A machine-learned model estimated all of the following values to approximate the stated functional; they are not calculations or measurements. Some random noise has been added.

Result for the Os(0001)/B-ended aluminium diboride-structured TiB2(0001) stack with a sheet density of 1.1e15 Cl atoms per cm² between the layers (remark: not checked against measurements), surrogate DFT (r2SCAN) level, relaxed interfacial work of separation: 0.50 J/m^2.
Here the binding energy (neutral pair from neutral constituents, positive means attraction) for an interstitial iron atom complexed with an interstitial manganese atom in zincblende SiGe (ordered alloy structure) is given by surrogate hybrid DFT (HSE06) as 1.5 eV.
The surrogate r2SCAN+rVV10 number for the relaxed work of separation (impurity left on the energetically preferred surface) of TiN(001) on N-ended TaN(10-12) (tungsten carbide type) with H at 1/3 monolayer coverage where the two meet (remark: this method has passed no lab check, and failed one on pairs that react) is about 1.5 J/m^2.
Within the surrogate hybrid DFT (HSE06) approximation, the binding energy (positive if they attract) (between neutral defects) for a C–F defect pair (C_{Sb}–F_{i}) in zinc blende gallium antimonide (F-43m) takes the value 0.6 eV.
Surrogate hybrid DFT (HSE06) predicts the binding energy (positive if they attract) (between neutral defects) for interstitial Hf next to interstitial Hf in Si to be 1.8 eV.
Note on a single Ni interstitial bound to a dopant-vacancy complex of composition SnV in diamond cubic Si: neutral-interstitial binding energy with surrogate hybrid DFT (HSE06) is 2.7 eV.
[surrogate hybrid DFT (HSE06)] The binding energy E_b (neutral pair from neutral constituents, positive = bound) for Al incorporated on the Ge sublattice neighboring an O interstitial in zinc blende SiGe (F-43m, ordered alloy) is 1.0 eV.
